Estimates from a network trained on simulations for materials that may not exist:

Within ML-r2SCAN+U, NaUF6 in Fm-3m is found to have a modulus of rigidity (G) of 12.7 GPa. Li₂Y₂As₃PO₁₄ in Cc was studied in ML-r2SCAN, where its hole mass equals 12.9 mₑ. Sc5Si3 on GaAs(110) was studied in ML-r2SCAN with HSE06 band edges (remark: this method failed a lab check), where its electron barrier height equals 0.42 eV. Within ML-r2SCAN+rVV10, a-(Nb₀.₇₅Ta₀.₂₅)₂O₅ (remark: a learned potential made the glass) is found to have an E of 70 GPa. YbScMg in Pnma was studied in ML-r2SCAN, where its bare plasma frequency ω_pl equals 1.93 eV. SnTi₅Se₈(010) surface in C2/m was studied in ML-r2SCAN, where its vacuum work function equals 4.62 eV. a-(Zr₀.₉₂Ti₀.₀₈)O₂ was studied in ML-r2SCAN (remark: a learned potential made the glass), where its zero-frequency dielectric constant equals 24.4. UO₂Cl₂·Sn₂O in P2₁/m was studied in ML-HSE06, where its estimated band-gap energy equals 2.41 eV. Within ML-r2SCANh, NaHI2 in C2/m is found to have a clamped-ion dielectric permittivity ε(∞) of 3.02. Within ML-r2SCAN+D3, a-Se-Si-As (14 at.% Si and 9 at.% As, balance Se) (remark: a learned potential made the glass) is found to have an estimated electronic band gap ignoring tail states of 1.84 eV. Within ML-r2SCAN+rVV10, InBr(010) [Cmcm] on Cr₃C₂(001) [Pnma] (remark: this method failed a lab check) is found to have a work of interfacial separation of 1.46 J m⁻². Within ML-r2SCAN, Al₃Cr₁₂Ga₂Os₈ in P4₂/mmc is found to have a ΔH_f of -0.10 eV atom⁻¹. Within ML-r2SCAN, AgGeTeP₆ in C2/c (remark: without LO-TO splitting) is found to have a highest-frequency Γ mode without LO–TO splitting of 444 cm^-1. Within ML-r2SCAN, Ca₁₅Gd₂Al₂S₁₂O₉ in P-1 (temperature: 300) is found to have a direction-averaged phonon thermal conductivity of the isotopically pure crystal at 300 K from the Boltzmann transport equation with r2SCAN of 2.24 W m⁻¹ K⁻¹. MgGa₅Sn₃Ge₂Pt₃ in P-4 was studied in ML-r2SCAN, where its B_0 equals 91 GPa. Within ML-r2SCAN, YPd₄Si(10-10) surface in P6/mmm is found to have a surface formation energy of 1.48 J m⁻². Within ML-r2SCAN+rVV10 with HSE06 band edges, monolayer MoSSe (Se side down) on In(001) (remark: this method failed a lab check) is found to have an electron barrier height of 0.67 eV. TaAl3 on CdTe(110) was studied in ML-r2SCAN with HSE06 band edges (remark: this method failed a lab check), where its electron barrier height equals 0.05 eV. Within ML-r2SCAN+rVV10, the Cu(111)/single-layer MoSe₂ contact is found to have an unrelaxed separation energy per unit area of 0.91 J m⁻². Ca₃SnSe₂S₂ in Cm was studied in ML-HSE06, where its estimated band-gap energy equals 1.07 eV. Ti₃Ta₁₈Nb₃Hg₅Cd in Cmm2 was studied in ML-r2SCAN, where its B_0 equals 159 GPa. The (10-11) surface of Zn in P63/mmc was studied in ML-r2SCAN+rVV10, where its surface formation energy equals 0.90 J m⁻². Within ML-r2SCAN, Zr₃Cu₄Ga₂ in P6₂22 is found to have a B_0 of 135 GPa. GaAlSe₃(100) surface in C2/m was studied in ML-r2SCAN+rVV10, where its E_vac − E_VBM equals 6.02 eV. Within ML-r2SCAN, MnScHf₂N₄ in P4/mmm is found to have a ΔH_f of -1.70 eV atom⁻¹. AgCoO₂(10-14) [P6₃/mmc] on VNi₃(101) [I4/mmm] was studied in ML-r2SCAN+rVV10 (remark: this method failed a lab check), where its work of interfacial separation equals 4.30 J m⁻². ZnSe₂O₅(010) surface in Pbcn was studied in ML-r2SCAN, where its surface formation energy equals 0.39 J m⁻². Cd₄Sc₂O₇ in Cmce was studied in ML-r2SCAN+U, where its estimated band-gap energy equals 1.50 eV. Ag2GeF8 in C2/m was studied in ML-HSE06, where its clamped-ion dielectric permittivity ε(∞) equals 2.75. Within ML-r2SCAN+rVV10, Hf₁₀Bi₃BN₃ in Pm-3m is found to have an estimated band-gap energy of 0.00 eV. Within ML-r2SCAN+rVV10 with HSE06 band edges, P42/mnm RuO2(110) on Ama2 Sr2GeSe4(100), fit 2 (remark: this method failed a lab check) is found to have an electron barrier height of 1.71 eV. amorphous Si76Al14Zr10 oxynitride with 25% N was studied in ML-r2SCAN with HSE06's shift (remark: a learned potential made the glass; this method failed a lab check), where its estimated Tauc band gap equals 4.42 eV.